Estimates for ideal, clean interfaces

P63/mmc Nd(0001) on Fm-3m BaF2(110); ML-estimated r2SCAN+rVV10 (remark: this method failed a lab check: work of separation); interfacial work of separation: 0.56 J m-2
Ni(111) on ReB2(10−10) (rhenium diboride structure); ML-estimated r2SCAN+rVV10 (remark: this method has passed no lab check, and failed one on pairs that react); interfacial work of separation: 4.78 J m-2
hcp Os(0001)/C40 TaGe2(0001) interface; ML-estimated r2SCAN+rVV10; interfacial work of separation: 4.41 J m-2
perovskite Ti3AlC(111)/tetragonal MoO2(100) interface; ML-estimated r2SCAN+rVV10; interfacial work of separation: 3.87 J m-2
tetragonal BaNb7O9(001)/B2 TiRe(100) interface; ML-estimated r2SCAN+rVV10; interfacial work of separation: 2.06 J m-2
tetragonal CuAu(110)/hexagonal Mg3BN3(10-10) interface; ML-estimated r2SCAN+rVV10 (remark: this method failed a lab check: work of separation); interfacial work of separation: 1.47 J m-2
cubic NiAl(110)/orthorhombic BaPd(010) interface; ML-estimated r2SCAN+rVV10; interfacial work of separation: 1.3 J m-2
wurtz-stannite AgCd2GaS4(100)/cubic RuSi(110) interface; ML-estimated r2SCAN+rVV10; interfacial work of separation: 1.42 J m-2
monoclinic CuAl(11-2)/cubic CsH(110) interface; ML-estimated r2SCAN+rVV10 (remark: this method failed a lab check: work of separation); interfacial work of separation: 1.08 J m-2
rutile RuO2(100)/orthorhombic CsS(011) interface; ML-estimated r2SCAN+rVV10 (remark: this method failed a lab check: work of separation); interfacial work of separation: 0.62 J m-2
monoclinic TaSe3(001)/tetragonal BaTiO3(110) interface; ML-estimated r2SCAN+rVV10 (remark: this method failed a lab check: work of separation); interfacial work of separation: 0.63 J m-2
fluorite-type PrH2(110)/orthorhombic YGe3(021) interface; ML-estimated r2SCAN+rVV10; interfacial work of separation: 1.58 J m-2